Learned estimates of DFT results for materials that may not exist (not first-principles results).

* GeInS (0001) (space group P3m1): ML-r2SCAN+rVV10 γ_surf 0.15 J/m^2
* HLaN6 (0001) (space group P6/mmm): ML-r2SCAN+D4 γ_surf 0.17 J/m^2
* Rh8SbSr2 (100) (space group Amm2): ML-DFT (r2SCAN) γ_surf 1.48 J/m^2
* Al3GaIn16N20 (01-15) (space group R-3): ML-r2SCAN+rVV10 γ_surf 1.68 J/m^2
* Al2O6PrSm (01-12) (space group R32): ML-DFT (r2SCAN) γ_surf 1.70 J/m^2
* Ti3NbPt2 (space group P-3m1), (0001) surface: ML-DFT (r2SCAN) γ_surf 2.11 J/m^2
* Ba7Mg4Sb4Te5 (space group P-3m1), (0001) surface: ML-r2SCAN+rVV10 γ_surf 0.55 J/m^2
* Pb7Pd12Y2 (21-31) (space group P-3): ML-DFT (r2SCAN) γ_surf 0.92 J/m^2
* K9As2PSe3O9 (space group P21/m), (10-1) surface: ML-DFT (r2SCAN) γ_surf 0.26 J/m^2
* Co4RhTh (0001) (space group P63mc): ML-DFT (r2SCAN) γ_surf 1.94 J/m^2
* YIr (space group Pm-3m), (110) surface: ML-r2SCAN+rVV10 γ_surf 1.76 J/m^2
* OPr3Y (100) (space group Pm-3m): ML-DFT (r2SCAN) γ_surf 0.86 J/m^2
* Si2Te (space group Pnnm), (110) surface: ML-DFT (r2SCAN) γ_surf 0.17 J/m^2
* Co3Sc2Si (11-20) (space group P63/mmc): ML-DFT (r2SCAN) γ_surf 2.07 J/m^2
* Sb5V (0001) (space group P6322): ML-DFT (r2SCAN) γ_surf 0.31 J/m^2
* Ba3InO9Pu2 (0001) (space group P-3m1): ML-DFT (r2SCAN) γ_surf 1.02 J/m^2
* Sr2SnGe2 (space group P4/mbm), (301) surface: ML-DFT (r2SCAN) γ_surf 0.61 J/m^2
* Lu2O3 (01-12) (space group R-3c): ML-DFT (r2SCAN) γ_surf 1.39 J/m^2
* Y2PdCuAl4 (space group I-4m2), (116) surface: ML-DFT (r2SCAN) γ_surf 1.44 J/m^2
* AsHO4Sr (10-10) (space group P63): ML-DFT (r2SCAN) γ_surf 0.63 J/m^2
* CsBa2LaMg8Al8N16 (space group I4/m), (310) surface: ML-DFT (r2SCAN) γ_surf 1.26 J/m^2
* F7HfLa (100) (space group P21): ML-DFT (r2SCAN) γ_surf 0.37 J/m^2
* Cu2TlZn2 (010) (space group Cmmm): ML-DFT (r2SCAN) γ_surf 0.44 J/m^2
* Sb3SiTi5 (111) (space group Pnma): ML-DFT (r2SCAN) γ_surf 1.26 J/m^2
* FeO8Pb2Pu (111) (space group Cmmm): ML-r2SCAN+D4 γ_surf 0.85 J/m^2
* BaF2 (110) (space group Pnma): ML-r2SCAN+rVV10 γ_surf 0.64 J/m^2
* La2Rh6Sb5Sn2V5 (001) (space group I-4m2): ML-DFT (r2SCAN) γ_surf 0.98 J/m^2
* Ge4Hf3Zr3 (010) (space group Immm): ML-r2SCAN+rVV10 γ_surf 2.03 J/m^2
* InLa4Pt (111) (space group F-43m): ML-DFT (r2SCAN) γ_surf 0.86 J/m^2
* Zn2MnSnO6 (space group Pc), (100) surface: ML-DFT (r2SCAN) γ_surf 1.34 J/m^2
* GeIr3Y (001) (space group P4mm): ML-r2SCAN+rVV10 γ_surf 1.87 J/m^2
* GaLaPt2 (111) (space group P4/mmm): ML-DFT (r2SCAN) γ_surf 0.87 J/m^2